Estimates from a network trained on simulations for real and hypothetical materials.

Formula & Symmetry & Theory & Remark & Result \\
\hline
Al$_{0.25}$In$_{0.75}$As/In$_{0.25}$Al$_{0.1875}$Ga$_{0.5625}$Sb on a (001) GaAs$_{0.375}$Sb$_{0.625}$ substrate & - & ML-HSE06 with spin–orbit coupling & this method failed a lab check & valence-band offset (In$_{0.75}$Al$_{0.25}$As minus In$_{0.25}$Al$_{0.1875}$Ga$_{0.5625}$Sb) -0.92 eV \\
tetragonal K$_2$Pd(SCN)$_4$ & I$\bar{4}$ & ML-r²SCAN & without LO-TO splitting & ω$_{max}$(Γ) 2180 cm^-1 \\